| Formula | Symmetry | Method | Index of refraction (n) |
|---|---|---|---|
| lithium telluride Li2Te | Fm-3m | ML-HSEsol, of the electrons alone, at long wavelengths | 2.16 |
| silver gallium telluride AgGaTe2 | P-4m2 | ML-HSE06 | 3.06 |
| pyrochlore Dy2Sn2O7 | - | ML-r²SCAN, of the electrons alone, at long wavelengths | 2.01 |
| Al6MoO12 | R-3 | ML-r²SCANh, of the electrons alone, at long wavelengths | 2.04 |